Crystal, Functional, Remark, Separation work [J/m^2]
Pt3Sn(111) on W-ended WC(0001) (tungsten carbide structure), ML-r²SCAN+rVV10, this method failed a lab check, 4.68
X2 oxyorthosilicate-structured Y2SiO5 (001)/Sb (0001) interface, ML-r²SCAN+rVV10, this method failed a lab check, 0.41